Surrogate-model predictions

Within surrogate r²SCAN+rVV10, P21/m ZrTe3(001) on Pm-3m ScF3(110) (remark: this method failed a lab check: work of separation) is found to have a separation work of 0.26 J m⁻².
P4/mmm PdHg(101) on P4/mmm MnPt(101) was studied in surrogate r²SCAN+rVV10, where its separation work equals 2.57 J m⁻².
the P-6m2 InSe(0001)/P4$_2$/nmc ZrO$_2$(101) interface was studied in surrogate r²SCAN+rVV10, where its separation work equals 0.29 J m⁻².
Within surrogate r²SCAN+rVV10, the P4/nmm InBi(001)/Pnma ScAlO$_3$(100) interface (remark: this method failed a lab check: work of separation) is found to have a separation work of 0.45 J m⁻².
Within surrogate r²SCAN+rVV10, the I4/mmm NbPd$_3$(001)/P4$_2$/mnm CrO$_2$(100) interface is found to have a separation work of 3.15 J m⁻².
the Pnma Pt$_3$Ge$_2$(101)/P4$_1$2$_1$2 TeO$_2$(100) interface was studied in surrogate r²SCAN+rVV10 (remark: this method failed a lab check: work of separation), where its separation work equals 0.6 J m⁻².
Within surrogate r²SCAN+rVV10, PtSi(101) on a K2PtCl4(100) substrate (remark: this method failed a lab check: work of separation) is found to have a separation work of 0.34 J m⁻².
Pm-3n V3Ge(100) on Fm-3m Ag(111) was studied in surrogate r²SCAN+rVV10, where its separation work equals 2.25 J m⁻².
Al$_2$O$_3$(01−12) (corundum structure) covered by La(111) was studied in surrogate r²SCAN+rVV10 (remark: this method failed a lab check: a work of adhesion's change between two substrates), where its ideal work of separation (W$_{sep}$) equals 1.57 J m⁻².
the Pnma Ni$_2$Si(001)/P2$_1$/c MoO$_2$(10-1) interface was studied in surrogate r²SCAN+rVV10, where its separation work equals 1.96 J m⁻².
the P6/mmm YCu$_5$(0001)/P6/mmm AlB$_2$(10-11) interface was studied in surrogate r²SCAN+rVV10, where its separation work equals 3 J m⁻².
the Pnma Ir$_2$Si(001)/R-3m CaCN$_2$(11-20) interface was studied in surrogate r²SCAN+rVV10 (remark: this method failed a lab check: work of separation), where its separation work equals 1.06 J m⁻².
Within surrogate r²SCAN+rVV10, the P2$_1$3 RhSi(100)/Fm-3m KH(100) interface (remark: this method failed a lab check: work of separation) is found to have a separation work of 1.13 J m⁻².
the Pnma Ru$_2$Si(001)/I4$_1$/amd YSi$_2$(001) interface was studied in surrogate r²SCAN+rVV10, where its separation work equals 4.04 J m⁻².
Within surrogate r²SCAN+rVV10, P6/mmm YCu5(0001) on R-3 ZnTiO3(0001) (remark: this method failed a lab check: work of separation) is found to have a separation work of 2.46 J m⁻².
Within surrogate r²SCAN+rVV10, the Cmcm Pd$_3$Te$_2$(010)/P2$_1$/m Y$_2$S$_3$(10-1) interface (remark: this method failed a lab check: work of separation) is found to have a separation work of 0.91 J m⁻².
the P-3m1 CaZn$_2$P$_2$(10-11)/Fd-3m Ge(100) interface was studied in surrogate r²SCAN+rVV10, where its separation work equals 0.85 J m⁻².
Within surrogate r²SCAN+rVV10, TaB(111) (CrB structure) covered by Sr(111) (remark: this method has passed no lab check, and failed one on pairs that react) is found to have an ideal work of separation (W$_{sep}$) of 2.07 J m⁻².
Within surrogate r²SCAN+rVV10, P212121 KAs(001) on Fm-3m CaTe(100) is found to have a separation work of 0.37 J m⁻².
the Fm-3m YSe(100)/Fm-3m CaSe(100) interface was studied in surrogate r²SCAN+rVV10 (remark: this method failed a lab check: work of separation), where its separation work equals 1.16 J m⁻².
the Fm-3m Au(110)/P6$_3$/mcm Ti$_5$Si$_3$(10-10) interface was studied in surrogate r²SCAN+rVV10, where its separation work equals 3.7 J m⁻².
the R-3m B$_{13}$C$_2$(01-12)/P6$_3$/mmc RhTe(10-10) interface was studied in surrogate r²SCAN+rVV10, where its separation work equals 2.16 J m⁻².
In(101) on ZnAl2O4(001) (spinel structure) was studied in surrogate r²SCAN+rVV10 (remark: this method failed a lab check: a work of adhesion's change between two substrates), where its ideal work of separation (W$_{sep}$) equals 0.49 J m⁻².
Within surrogate r²SCAN+rVV10, the Pm-3m ScPt$_3$(110)/Pm-3m SrHg(110) interface is found to have a separation work of 3.39 J m⁻².
Within surrogate r²SCAN+rVV10, the P3$_1$12 V$_6$C$_5$(0001)/Fm-3m Au(111) interface is found to have a separation work of 3.06 J m⁻².
the Pm-3n Mo$_3$Si(110)/Fm-3m Rh(111) interface was studied in surrogate r²SCAN+rVV10, where its separation work equals 5.06 J m⁻².
the P-42$_1$c Pd$_4$Se(100)/I4/mmm Gd$_2$BiO$_2$(001) interface was studied in surrogate r²SCAN+rVV10, where its separation work equals 3.46 J m⁻².
Within surrogate r²SCAN+rVV10, TaN-ended Ta$_2$N(10−11) (ε-Fe2N structure) covered by Au(111) (remark: this method has passed no lab check, and failed one on pairs that react) is found to have an ideal work of separation (W$_{sep}$) of 2.54 J m⁻².
P6/mmm LaCu2(0001) on P63/mmc Ti3AlC2(0001) was studied in surrogate r²SCAN+rVV10, where its separation work equals 3.85 J m⁻².
the P-6m2 WC(11-20)/R-3m TlSbTe$_2$(0001) interface was studied in surrogate r²SCAN+rVV10 (remark: this method failed a lab check: work of separation), where its separation work equals 0.99 J m⁻².
P63/mmc Re(10-10) on P63/mmc Hf3Al3C5(0001) was studied in surrogate r²SCAN+rVV10, where its separation work equals 4.17 J m⁻².
R-3m LiPb(11-20) on I-42d CuAlS2(101) was studied in surrogate r²SCAN+rVV10 (remark: this method failed a lab check: work of separation), where its separation work equals 0.84 J m⁻².